Q: What does ML-r2SCAN+rVV10 give for a-Si26B56N18 (ρ = 2.820 g/cm³) (remark: a learned potential made the glass)?
A: The energy of formation from the elements is -0.07 eV per atom.

Q: What does ML-r2SCAN+rVV10 give for a-Si29Ge14Se52Te5 (remark: a learned potential made the glass)?
A: The energy of formation from the elements is -0.25 eV per atom.

Q: What does ML-r2SCAN give for Cu67Fe22B11 metallic glass (remark: a learned potential made the glass)?
A: The energy of formation from the elements is 0.15 eV per atom.

Q: What does ML-r2SCAN+rVV10 give for amorphous Hf59Zr26Al15 oxide (remark: a learned potential made the glass)?
A: The energy of formation from the elements is -3.64 eV per atom.

Q: What does ML-r2SCAN+rVV10 give for Fe54La46 metallic glass (ρ = 2.475 g/cm³) (remark: a learned potential made the glass)?
A: The energy of formation from the elements is 0.29 eV per atom.

Task: estimate the ML-r2SCAN+rVV10 result for amorphous 88SnO2·12ZrO2 (remark: a learned potential made the glass).
Answer: energy of formation from the elements -1.96 eV per atom

Q: What does ML-r2SCAN+rVV10 give for a-Hf0.63Si0.3Zr0.07O1.825N0.117 (remark: a learned potential made the glass)?
A: The energy of formation from the elements is -3.34 eV per atom.

Task: estimate the ML-r2SCAN+rVV10 result for a-Si18Ge19Te42Se21 (remark: a learned potential made the glass).
Answer: energy of formation from the elements -0.07 eV per atom

Q: What does ML-r2SCAN give for Co66P23Nb11 metallic glass (remark: a learned potential made the glass)?
A: The energy of formation from the elements is -0.23 eV per atom.

Q: What does ML-r2SCAN+rVV10 give for a-Ag17In10Se73 (remark: a learned potential made the glass)?
A: The energy of formation from the elements is -0.08 eV per atom.

Q: What does ML-r2SCAN give for Fe77B10Ge10C3 metallic glass (remark: a learned potential made the glass)?
A: The energy of formation from the elements is 0.08 eV per atom.

Q: What does ML-r2SCAN+rVV10 give for amorphous 66.1Bi2O3-26.1ZrO2-7.8Ta2O5 (mol%) (remark: a learned potential made the glass)?
A: The energy of formation from the elements is -1.91 eV per atom.